Values estimated by a neural network for possibly hypothetical materials:

We ran ML-DFT-HSE06 on GaAlAsP [I2₁2₁2₁] and found that its predicted energy gap is 2.1 eV.